Within ML-r²SCAN+U, CrLi2N6O25V4 in No. 19 is found to have a rigidity modulus of 17.7 GPa.
An iron-on-magnesium substitution in 6H-perovskite Ba3MgO9Sb2 was studied in ML-DD-RSH-CAM (remark: further charges may be stable), where its (+1/0) level relative to the valence band maximum equals 3.92 eV.
SiO2/HfO2 (amorphous, oxide dipole layer with Li/C = 75/25) was studied in ML-r²SCAN (remark: a learned potential made the glass; this method failed a lab check; the HfO2 is largely crystalline), where its change in threshold voltage equals -0.913 V.
Within ML-r²SCAN+rVV10, Br5K4SeTl3 in No. 224 is found to have an average electron effective mass of 0.40 m_0.
Within ML-HSE, Ba3AlPS7 in P21 is found to have an ε_inf of 4.38.
Within ML-HSE, the (11-20) surface plane of MoN3Y in No. 161 (from the bulk band edges) is found to have an IP of 6.42 eV.
Within ML-r²SCAN, GdGe2Pt in No. 13 is found to have a Drude plasma frequency of 3.39 eV.
Within ML-r²SCAN, the La3Nb/a-Al2O3 interface (remark: a learned potential made the glass) is found to have an unrelaxed W_sep of 3.13 J/m².
Within ML-r²SCAN with hybrid band edges, amorphous SnO2 on 3C-SiC (remark: a learned potential made the glass; this method failed a lab check) is found to have a CBO (SnO2 − 3C-SiC) of -1.42 eV.
As4Hf2Ni2O2Zr in No. 6 was studied in ML-HSE, where its predicted E_gap equals 0.00 eV.
A silicon-on-gallium substitution in ordered Ga0.25Al0.75N in No. 215 was studied in an ML model of the study of a defect (r²SCAN, against HSE06's band edges) (remark: further charges may be stable), where its defect formation energy at mid-gap under the most favorable growth conditions equals -0.57 eV.
AsIn4S8 in No. 216 was studied in ML-r²SCAN, where its bulk modulus equals 51.0 GPa.
The (11-20) surface plane of BaCu2Zr in No. 194 was studied in ML-RPBE, where its adsorption energy of atomic hydrogen at the GGA-RPBE level equals -0.66 eV.
monolayer α-In2Se3 (tetrahedral In down) on NbS2 was studied in ML-r²SCAN+rVV10 with HSE06 band edges (remark: this method failed a lab check), where its electron barrier height equals 1.38 eV.
Within ML-r²SCAN+rVV10, amorphous As53Ge13Si13Se21 (remark: a learned potential made the glass) is found to have a mass density of 4.37 g/cm³.
Ta8V4Zn3Si3N6 in P-6m2 was studied in ML-r²SCAN, where its Drude plasma frequency equals 2.49 eV.
Sc(0001) on a ZrO2(001) (tetragonal zirconia structure) substrate was studied in ML-r²SCAN+rVV10 with HSE06 band edges, where its electron barrier height equals 0.83 eV.
the Ir2P(100) (Fm-3m)/ZnP2(001) (P4_32_12) interface was studied in ML-r²SCAN+rVV10 with HSE06 band edges (remark: this method failed a lab check), where its electron barrier height equals 0.89 eV.
Li in the Ag matrix (T = 700 K) was studied in ML-r²SCAN, where its free energy of grain boundary segregation equals -0.09 eV.
Within ML-r²SCAN, the (310) surface plane of GeTa8 in No. 139 is found to have a work function of 3.88 eV.
Within ML-r²SCAN+U+rVV10, the (010) surface plane of GaLa3MoO7 in No. 8 is found to have an IP of 3.59 eV.
Within ML-r²SCAN, the crystalline Ru3Tc/a-HfO2 interface (remark: a learned potential made the glass) is found to have an unrelaxed W_sep of 1.79 J/m².
Within ML-r²SCAN, VIr3 on Si(001), with segregated B is found to have an interfacial energy of 0.05 J/m².
Within ML-r²SCAN, the (103) surface plane of Co12In3Mg2Nb8Ni5 in No. 99 is found to have a work function of 4.23 eV.